Surrogate-model predictions

| formula | functional | remark | work of separation [J/m²] |
|---|---|---|---|
| Zr (0001) coating on CaWO4 (001) (scheelite structure) | ML-predicted r²SCAN+rVV10 | this method failed a lab check: a work of adhesion's change between two substrates | 2.16 |
| NbAu2 (11-20) on a Mo3Si (110) substrate | ML-predicted r²SCAN+rVV10 | - | 4.21 |
| Th (100) on an Au (111) substrate | ML-predicted r²SCAN+rVV10 | - | 3.17 |
| Cu (111) coating on C-ended Ti3AlC (111) (antiperovskite structure) | ML-predicted r²SCAN+rVV10 | this method has passed no lab check, and failed one on pairs that react | 3.35 |
| Fm-3m Al(110) on Fm-3m CaO(100) | ML-predicted r²SCAN+rVV10 | this method failed a lab check: work of separation | 0.86 |
| NiAl (110) on a Fe3O4 (110) substrate | ML-predicted r²SCAN+rVV10 | - | 2.54 |
| Ti (0001) on a NiSb (0001) substrate | ML-predicted r²SCAN+rVV10 | - | 4.36 |
| ErSb (100) on a Ta5B6 (010) substrate | ML-predicted r²SCAN+rVV10 | - | 2.24 |